Estimated by a model fitted to DFT

With ML-estimated r2SCAN+rVV10, we obtain for the MoB2(10-14) (R-3m)/CdGeAs2(100) (I-42d) interface (remark: this method failed a lab check: work of separation) a work of separation of 1.68 J/m². With ML-estimated r2SCAN+rVV10, we obtain for Sc(0001) on Ti-ended Ti3AlC2(0001) (312 MAX structure) (remark: this method has passed no lab check, and failed one on pairs that react) a work of separation of 3.11 J/m².